{"formula": "Ca3ZnAl", "sg": "Cmcm, No. 63", "xc": "ML-r2SCAN+rVV10", "v_t [km/s]": 2.90}
{"formula": "Fe2RhBa", "sg": "P3m1", "xc": "ML-r²SCAN", "resistivity–mean free path product along the worst axis [×10⁻¹⁶ Ω m²]": 102}
{"formula": "Ti2W3Si4", "sg": "I-4", "xc": "ML-r²SCAN", "K/μ": 1.89}
{"formula": "Na10PbSi2O10", "sg": "Pm, No. 6", "xc": "ML-r²SCAN", "lattice vibrational free energy at 1000 K [meV per atom]": -254}
{"formula": "CeNi4In", "sg": "P1, No. 1", "xc": "ML-r²SCAN", "net magnetization [μB/atom]": 0.001}
{"formula": "P-3m1 AgScSe2(10-10) deposited on R-3c Al2O3(01-12)", "xc": "ML-r2SCAN+rVV10", "interface dipole Δ [eV]": 1.17}
{"formula": "CsNaB2Br8", "sg": "P-3, No. 147", "xc": "ML-r²SCAN", "r2SCAN band gap without spin-orbit coupling [eV]": 5.36}
{"formula": "CoAuO2", "sg": "P3", "xc": "ML-r2SCAN+U", "splitting between the top valence band and the next same-spin band [eV]": 0.095}